Surrogate-model predictions

Compound, Method, Remark, Result
NdMg2 (111) grown on Ca2Pt3O8 (0001), estimated r2SCAN+rVV10, this method failed a lab check: work of separation, ideal work of separation (W_sep) 2.92 J m-2
Im-3m Na(110) on P63/mmc Ti2GaC(0001), estimated r2SCAN+rVV10, -, ideal work of separation (W_sep) 1.33 J m-2
PdTe (10-11) grown on TlAgTe (100), estimated r2SCAN+rVV10, this method failed a lab check: work of separation, ideal work of separation (W_sep) 0.65 J m-2
Cmcm FeAl6(001) on Fm-3m InTe(111), estimated r2SCAN+rVV10, -, ideal work of separation (W_sep) 1.31 J m-2
P63/mmc Dy(0001) on Pm-3m Cu3Au(111), estimated r2SCAN+rVV10, -, ideal work of separation (W_sep) 3.13 J m-2
Zr2Si (001) grown on BAs (100), estimated r2SCAN+rVV10, this method failed a lab check: work of separation, ideal work of separation (W_sep) 3.53 J m-2
Mg (0001) grown on W2C (010), estimated r2SCAN+rVV10, -, ideal work of separation (W_sep) 3.07 J m-2
Pnma HfSi(001) on Cmcm InVO4(010), estimated r2SCAN+rVV10, this method failed a lab check: work of separation, ideal work of separation (W_sep) 1.85 J m-2
Ba (110)/B-terminated Ta2B (001) (CuAl2 structure), estimated r2SCAN+rVV10, "this method has passed no lab check, and failed one on pairs that react", separation work 2.16 J m-2
Mg (10-10) grown on Ag2BaGeS4 (110), estimated r2SCAN+rVV10, this method failed a lab check: work of separation, ideal work of separation (W_sep) 1.27 J m-2
PbI2 (0001) [4H polytype] grown on Bi2GeO5 (100), estimated r2SCAN+rVV10, -, ideal work of separation (W_sep) 0.21 J m-2
ScB12 (100) grown on Ti5Si3 (10-10), estimated r2SCAN+rVV10, -, ideal work of separation (W_sep) 4.93 J m-2
P-62m Pt2Ge(11-21) on Fm-3m K2Te(111), estimated r2SCAN+rVV10, this method failed a lab check: work of separation, ideal work of separation (W_sep) 0.6 J m-2
TiB2 (10-12) grown on Pd3Sn (110), estimated r2SCAN+rVV10, -, ideal work of separation (W_sep) 3.86 J m-2
InSb (111)B grown on CaMg2Bi2 (0001), estimated r2SCAN+rVV10, -, ideal work of separation (W_sep) 0.97 J m-2
CrB (010) grown on AgGaTe2 (101), estimated r2SCAN+rVV10, this method failed a lab check: work of separation, ideal work of separation (W_sep) 2.38 J m-2
I41/amd Mo2N(101) on Pnma SrIn2O4(101), estimated r2SCAN+rVV10, this method failed a lab check: work of separation, ideal work of separation (W_sep) 2.43 J m-2
Cmcm SrSn(010) on Fm-3m K2PtCl6(110), estimated r2SCAN+rVV10, this method failed a lab check: work of separation, ideal work of separation (W_sep) 1.5 J m-2
P-62m Pd2Si(0001) on 6H SiC(0001)A, estimated r2SCAN+rVV10, this method failed a lab check: work of separation, ideal work of separation (W_sep) 3.5 J m-2
Re (10-10) grown on NdSb (100), estimated r2SCAN+rVV10, -, ideal work of separation (W_sep) 2.62 J m-2
Na (110)/PtSi (011) (MnP structure), estimated r2SCAN+rVV10, "this method has passed no lab check, and failed one on pairs that react", separation work 1.6 J m-2
Pm-3n V3Sb(100) on Pm-3n V3Si(100), estimated r2SCAN+rVV10, -, ideal work of separation (W_sep) 5.01 J m-2
CoAl (110) grown on Au (111), estimated r2SCAN+rVV10, -, ideal work of separation (W_sep) 3.06 J m-2
Nb3Ge (111) grown on Tb (10-11), estimated r2SCAN+rVV10, -, ideal work of separation (W_sep) 3.18 J m-2